monoclinic Sb3AsO6 [P2_1, #4] | ML-r2SCAN+rVV10 | shear modulus: 16.8 GPa